Estimated by a model fitted to DFT

Compound, Functional, Remark, Work of separation [J/m²]
Pm-3m TmTl(110) on Pm-3m TmMg(100), ML-predicted r²SCAN+rVV10, -, 2.11
BaMoO3(100)/TbTe(100), ML-predicted r²SCAN+rVV10, -, 1.45
GaSb(111)A/CaCd2As2(0001), ML-predicted r²SCAN+rVV10, -, 0.65
Ni2Si(101)/bcc W(110), ML-predicted r²SCAN+rVV10, -, 5.02
Ta2C(0001)/TiGa3(112), ML-predicted r²SCAN+rVV10, -, 4.13
CoSi(110)/cubic GeTe(100), ML-predicted r²SCAN+rVV10, this method failed a lab check: work of separation, 1.14
ScPd3(100)/LaZn5(0001), ML-predicted r²SCAN+rVV10, -, 3.49
RuAl(111)/Li(111), ML-predicted r²SCAN+rVV10, -, 3.01
P63/mmc Er(0001) on Pm-3m Ti3AlC(111), ML-predicted r²SCAN+rVV10, -, 3.74
Fm-3m GeTe(110) on I-42d AgAlSe2(101), ML-predicted r²SCAN+rVV10, -, 0.44
CaMg2As2(0001)/AlGaN2(100) [wurtzite (11-20)], ML-predicted r²SCAN+rVV10, -, 1.55
HfRu(111)/Sr2NI(11-20), ML-predicted r²SCAN+rVV10, this method failed a lab check: work of separation, 1.56
Pd(001)/ScN(001), ML-predicted r²SCAN+rVV10, this method failed its lab check, 2.07
Mg(10-11)/RbTbSe2(10-14), ML-predicted r²SCAN+rVV10, this method failed a lab check: work of separation, 0.55
YMg(100)/HfRu(111), ML-predicted r²SCAN+rVV10, -, 4.01
cubic TaN(100)/SrSn(001), ML-predicted r²SCAN+rVV10, -, 1.19
Co2MnSi(111)/AlTi4N3(0001), ML-predicted r²SCAN+rVV10, -, 4.89
LaCu2(10-11)/ZrGe2(010), ML-predicted r²SCAN+rVV10, -, 2.73
TiSi2(010) (Fddd)/HoTe(100), ML-predicted r²SCAN+rVV10, -, 1.5
YIr2(110)/LaCd(100), ML-predicted r²SCAN+rVV10, -, 3.83
TaAs(103)/BeTe(110), ML-predicted r²SCAN+rVV10, this method failed a lab check: work of separation, 0.33
AuSn(0001)/NaF(100), ML-predicted r²SCAN+rVV10, this method failed a lab check: work of separation, 0.26
Pd(001)/Mo-ended MoB2(0001), ML-predicted r²SCAN+rVV10, "this method has passed no lab check, and failed one on pairs that react", 5.04
TaGe2(0001)/KCl(110), ML-predicted r²SCAN+rVV10, this method failed a lab check: work of separation, 0.63